{"compound": "a-SiO₂/a-HfO₂ interface with Pr–Ti oxide interlayer (cation ratio 75:25)", "method": "ML-DFT-r2SCAN", "remark": "a learned potential made the glass; this method failed a lab check; the HfO2 is largely crystalline", "shift in threshold voltage [V]": -0.460}